Estimated by a model fitted to DFT

estimated HSE06 gives a beryllium–aluminum defect pair (Be_i–Al_Hf) in polar orthorhombic HfO2 [#29] (remark: shallow levels aren't counted) a double donor level (+1/+2) above E_v of 0.38 eV.
ML-HSE06 gives a carbon–carbon defect pair (C_i–C_i) in theta-Al2O3 a complex binding energy ((C_i–C_i)⁺¹ from C_i⁰ + C_i⁺¹, positive means attraction) of 2.09 eV.
estimated HSE06 gives a magnesium–germanium defect pair (Mg_C–Ge_Si) in 4H-SiC a complex binding energy ((Ge_Si–Mg_C)⁺³ from Ge_Si⁰ + Mg_C⁺³, positive means attraction) of 0.27 eV.
estimated r²SCAN predicts that Fe_i diffusion in tetragonal ZrO2 [#137] (charge state +3) has a migration barrier of 2.22 eV.
estimated HSE06 gives F on O's site next to O on Si's site in α-quartz SiO2 [P3221] (remark: shallow levels aren't counted) a transition level (-3/-1) below E_c of 0.47 eV.